ML-r²SCAN predicts that hexagonal Y3RhGe5 (No. 189) has a states at the Fermi level of 0.453 per eV per atom.
ML-r2SCAN+rVV10 predicts that orthorhombic CaNi2Al (No. 51) has a states at the Fermi level of 0.588 per eV per atom.